Estimated by a model fitted to DFT

ML-hybrid DFT (HSE06) predicts that Te$_{\mathrm{i}}$ diffusion in AlAs (q=+2) has a migration barrier of 1.46 eV.
ML-hybrid DFT (HSE06) gives B migration by the interstitial mechanism in ZnTe (space group F-43m) (zinc-blende, charge +3) a migration barrier of 1.02 eV.
ML-predicted DFT (r2SCAN) predicts that Mo migration by the interstitial mechanism in SnO (space group P4/nmm) (tetragonal, charge +4) has a migration barrier of 1.09 eV.
ML-predicted hybrid DFT (HSE06) predicts that F$_{\mathrm{i}}$ diffusion in bixbyite Y$_2$O$_3$ (space group No. 206) (q=+1) has a migration barrier of 2.44 eV.
ML-estimated DFT (r2SCAN) gives Zr$_{\mathrm{i}}$ diffusion in hexagonal La$_2$O$_3$ (space group No. 164) (q=+2) a migration barrier of 1.47 eV.
estimated DFT (r2SCAN) predicts that Sb$_{\mathrm{i}}$ diffusion in θ-Al$_2$O$_3$ (space group No. 12) (q=+3) has a migration barrier of 1.42 eV.
estimated DFT (r2SCAN) gives migration of the Sr$_{\mathrm{Co}}$–V$_{\mathrm{Co}}$ pair in hcp Co (space group No. 194) a migration barrier of 1.55 eV.
ML-estimated DFT (r2SCAN) gives Bi$_{\mathrm{i}}$ diffusion in anatase TiO$_2$ (space group No. 141) (q=+5) a migration barrier of 1.87 eV.
surrogate DFT (r2SCAN) predicts that Ta migration by the vacancy mechanism in Si (space group Fd-3m) (diamond-cubic, on Si's site, paired with a vacancy of Si, charge +2) has a migration barrier of 2.24 eV.
ML-predicted DFT (r2SCAN) predicts that migration of the C$_{\mathrm{Te}}$–V$_{\mathrm{Te}}$ pair in CdTe (q=+2) has a migration barrier of 1.32 eV.
estimated hybrid DFT (HSE06) predicts that I$_{\mathrm{i}}$ diffusion in zircon-type HfSiO$_4$ (space group No. 141) (q=+1) has a migration barrier of 0.38 eV.
surrogate DFT (r2SCAN) gives Na migration by the vacancy mechanism in TiN (space group Fm-3m) (rock-salt, on N's site, paired with a vacancy of N) a migration barrier of 3.4 eV.
estimated hybrid DFT (HSE06) gives migration of the Li$_{\mathrm{Y}}$–V$_{\mathrm{Y}}$ pair in rhombohedral YOF (space group No. 166) (q=-5) a migration barrier of 2.34 eV.
estimated hybrid DFT (HSE06) predicts that Bi$_{\mathrm{i}}$ diffusion in garnet Al$_5$Y$_3$O$_{12}$ (space group No. 230) (q=+1) has a migration barrier of 0.92 eV.
surrogate hybrid DFT (HSE06) gives Hf$_{\mathrm{i}}$ diffusion in rhombohedral TaLiO$_3$ (space group No. 161) (q=+4) a migration barrier of 3.34 eV.
ML-DFT (r2SCAN) predicts that migration of the Cd$_{\mathrm{Si}}$–V$_{\mathrm{Si}}$ pair in 3C-SiC (space group No. 216) (q=+2) has a migration barrier of 4.75 eV.
ML-DFT (r2SCAN) gives migration of the Li$_{\mathrm{Ir}}$–V$_{\mathrm{Ir}}$ pair in Ir a migration barrier of 2.02 eV.
surrogate hybrid DFT (HSE06) predicts that Lu$_{\mathrm{i}}$ diffusion in zinc-blende BAs (space group No. 216) (q=+3) has a migration barrier of 2.52 eV.
estimated DFT (r2SCAN) predicts that Pd$_{\mathrm{i}}$ diffusion in β-Si$_3$N$_4$ (space group No. 176) (q=+2) has a migration barrier of 0.37 eV.
ML-estimated hybrid DFT (HSE06) gives Ni$_{\mathrm{i}}$ diffusion in ordered zinc-blende Si$_{0.5}$Ge$_{0.5}$ (space group No. 216) (q=+1) a migration barrier of 0.36 eV.
ML-predicted DFT (r2SCAN) predicts that W$_{\mathrm{i}}$ diffusion in monoclinic ZrO$_2$ (space group No. 14) (q=+1) has a migration barrier of 2.88 eV.
surrogate DFT (r2SCAN) gives Hf migration by the vacancy mechanism in Sc2O3 (space group Ia-3) (bixbyite, on Sc's site, paired with a vacancy of Sc, charge -2) a migration barrier of 3.15 eV.
estimated DFT (r2SCAN) predicts that Ga migration by the interstitial mechanism in LaAlO3 (space group R-3c) (rhombohedral, charge +3) has a migration barrier of 1.11 eV.
estimated DFT (r2SCAN) gives migration of the Sr$_{\mathrm{Ti}}$–V$_{\mathrm{Ti}}$ pair in hcp Ti (space group No. 194) a migration barrier of 1.08 eV.
surrogate DFT (r2SCAN) gives migration of the S$_{\mathrm{As}}$–V$_{\mathrm{As}}$ pair in GaAs (q=0) a migration barrier of 2.56 eV.
estimated hybrid DFT (HSE06) gives Y migration by the vacancy mechanism in ZnS (space group F-43m) (zinc-blende, on Zn's site, paired with a vacancy of Zn, charge -1) a migration barrier of 1.59 eV.
surrogate hybrid DFT (HSE06) gives P$_{\mathrm{i}}$ diffusion in wurtzite BeO (space group No. 186) (q=+5) a migration barrier of 3.56 eV.
ML-DFT (r2SCAN) predicts that Ti$_{\mathrm{i}}$ diffusion in monoclinic HfO$_2$ (space group No. 14) (q=+3) has a migration barrier of 2.66 eV.
ML-predicted DFT (r2SCAN) gives Sb migration by the interstitial mechanism in AlN (space group P63mc) (wurtzite, charge +3) a migration barrier of 2.13 eV.